Machine-learning estimates, not calculations

When a nearest-neighbor pair of Zn in place of one Si atom and an As atom occupying an O site in α-quartz SiO2 is calculated with estimated HSE06 (remark: shallow levels aren't counted), the ε(+4/+3) referenced to the valence band edge is 0.06 eV.
When the La_Zr-O_i complex in HfZrO4 (Pc) (an ordered alloy) is calculated with ML-predicted HSE06 (remark: shallow levels aren't counted), the transition level above valence band (-1/-3) is 2.37 eV.
When the Se_O-Na_i pair in β-Ga2O3 (C2/m) is calculated with estimated HSE06 (remark: shallow levels aren't counted), the (+3/+1) level measured from the valence band maximum is 1.14 eV.
When the F_S substitutional defect next to the O_i defect in 2H-MoS2 is calculated with estimated HSE06 (remark: shallow levels aren't counted), the transition level above valence band (0/-1) is 1.23 eV.